ML estimates for real and hypothetical materials (not simulated directly)

compound	functional	remark	effective work function (EWF) [eV]
CdW on amorphous ZrO2 with 4.5 O/nm² between them	ML-r²SCAN	a learned potential made the glass; this method failed a lab check	4.34
amorphous Al2O3 covered by crystalline HfYN2, interfacial oxygen 2 nm⁻²	ML-r²SCAN	a learned potential made the glass; this method failed a lab check	3.64